At the ML-r²SCAN level, ordered YCu6Br0.4Cl0.6O8 (I4/mmm, tetragonal) shows a shear modulus of 53 GPa.